Calculated results with some random noise added

Formula  Space group  System  Theory  Remark  E$_{bind}$ for (Ti$_\text{Hf}$–V$_\text{Hf}$)$^{0}$ from Ti$_\text{Hf}^{0}$ + V$_\text{Hf}^{0}$ (positive if bound) [eV]
HfO2  Pca21  Ti on Hf's site next to a vacancy of Hf  approximate HSE06 hybrid DFT  the host may rearrange around Ti_Hf–v_Hf(0); Ti_Hf–v_Hf can rearrange into a lower defect; v_Hf(0) can rearrange into a lower defect; the host may rearrange around v_Hf(0); v_Hf can rearrange into a lower defect  0.62